Calculated results with some random noise added

compound & symmetry & case & theory & remark & result \\
\hline
wurtzite GaN & - & Hf atom at an interstitial site, q = +2 & approximate r2SCAN & In r2SCAN a form with the displaced host atom further from the guest, or the host further rearranged, lies up to 0.1 eV below the lowest compact form & diffusion barrier (within the (0 0 1) plane) 2.16 eV \\
BN & P63/mmc & interstitial Ni atoms carrying total charge 0, hexagonal & approximate r2SCAN & - & rate-limiting migration barrier (within the (0 0 1) plane) 0.13 eV \\